Task: estimate the ML-r²SCAN with HSE06 band edges result for a Mg dopant on a Zr site in Cu1 Na1 S3 Zr1 [Cmcm] (in the growth limit that most favours this defect) (remark: further charges may be stable).
Answer: formation energy with Fermi level in mid gap 0.70 eV

Q: What does ML-r²SCAN+rVV10 give for SnTiOxNy glass (Sn:Ti = 92:8, O:N = 52:48) (remark: a learned potential made the glass)?
A: The formation energy is -1.00 eV/atom.